Approximate values from a learned model for real and hypothetical materials.

PrZn4Si2 (Cmmm, orthorhombic)
functional: ML-DFT (r2SCAN)
bulk modulus: 88 GPa

Cu3Ni (R-3m, rhombohedral)
functional: ML-DFT (r2SCAN)
bulk modulus: 178 GPa

Y3Ge2Si2 (Immm, orthorhombic)
functional: ML-DFT (r2SCAN)
bulk modulus: 86 GPa

SmTa3O9 (Pnma, orthorhombic)
functional: ML-DFT (r2SCAN)
bulk modulus: 189 GPa

Ba3GeSe4 (P4/mmm, tetragonal)
functional: ML-r2SCAN+rVV10
bulk modulus: 42 GPa

Cr2S5 (I2_13, cubic)
functional: ML-r2SCAN+rVV10
bulk modulus: 40 GPa

Si4AsSSe2 (P2/m, monoclinic)
functional: ML-r2SCAN+rVV10
bulk modulus: 26 GPa

Li2YON (P3m1, trigonal)
functional: ML-DFT (r2SCAN)
bulk modulus: 114 GPa

PbS2 (lead(IV) sulfide) (C2/m, monoclinic)
functional: ML-r2SCAN+rVV10
bulk modulus: 29 GPa

Ti10RuSb4As (I422, tetragonal)
functional: ML-DFT (r2SCAN)
bulk modulus: 132 GPa

Ti4NiAg (P4/mmm)
functional: ML-DFT (r2SCAN)
bulk modulus: 133 GPa

Sr2RuGe (R3m, rhombohedral)
functional: ML-r2SCAN+rVV10
bulk modulus: 26 GPa

MgAl2Te4 (Aem2, orthorhombic)
functional: ML-r2SCAN+rVV10
bulk modulus: 26 GPa

YSr2Pt3 (Pccm, orthorhombic)
functional: ML-DFT (r2SCAN)
bulk modulus: 73 GPa

HgAl2O4 (Fd-3m, cubic)
functional: ML-r2SCAN+U
bulk modulus: 190 GPa

Ti6O2Cl (Pm, monoclinic)
functional: ML-DFT (r2SCAN)
bulk modulus: 142 GPa

Y3Hf4Mg2InBi2 (P-43m, cubic)
functional: ML-DFT (r2SCAN)
bulk modulus: 72 GPa

Cs2Pt (cesium platinide) (P6_3/mmc, hexagonal)
functional: ML-DFT (r2SCAN)
bulk modulus: 20 GPa

BaAg35 (P-6m2, hexagonal)
functional: ML-DFT (r2SCAN)
bulk modulus: 89 GPa

La18In2Ge3B4Se2N (P-42m, tetragonal)
functional: ML-DFT (r2SCAN)
bulk modulus: 50 GPa

LaScRhSn2 (P4/nmm, tetragonal)
functional: ML-DFT (r2SCAN)
bulk modulus: 84 GPa

SrAu2TaAs (P21/m)
functional: ML-r2SCAN+rVV10
bulk modulus: 83 GPa

Hf3B (P-3m1)
functional: ML-DFT (r2SCAN)
bulk modulus: 127 GPa

La3Zr3CrCu2 (I4/mmm, tetragonal)
functional: ML-DFT (r2SCAN)
bulk modulus: 58 GPa